Surrogate-model predictions

Q: What does estimated r2SCAN+rVV10 give for the η′-Cu₆Sn₅(001)/orthorhombic Sc₂S₃(001) interface (remark: this method failed a lab check: work of separation)?
A: The W_sep is 0.85 J m⁻².

Task: estimate the estimated r2SCAN+rVV10 result for TiAl-terminated Ti₃AlC(111) covered by CuZn(110) (remark: this method has passed no lab check, and failed one on pairs that react).
Answer: W_sep 3.37 J m⁻²

Q: What does estimated r2SCAN+rVV10 give for the C15 ZrW₂(110)/cubic LiBr(110) interface (remark: this method failed a lab check: work of separation)?
A: The W_sep is 1.04 J m⁻².

Q: What does estimated r2SCAN+rVV10 give for the orthorhombic K₂Se₃(110)/trigonal Se(101̄0) interface?
A: The W_sep is 0.27 J m⁻².

Q: What does estimated r2SCAN+rVV10 give for the fcc Au(100)/hexagonal Nb₃Se₄(101̄0) interface?
A: The W_sep is 1.61 J m⁻².

Task: estimate the estimated r2SCAN+rVV10 result for the rock-salt PaN(111)/orthorhombic CaAg(001) interface.
Answer: W_sep 1.92 J m⁻²

Task: estimate the estimated r2SCAN+rVV10 result for Fm-3m Ag(111) on Cmcm InI(001) (remark: this method failed a lab check: work of separation).
Answer: W_sep 0.69 J m⁻²

Q: What does estimated r2SCAN+rVV10 give for the monoclinic MgWO₄(110)/cubic C(110) interface?
A: The W_sep is 1.19 J m⁻².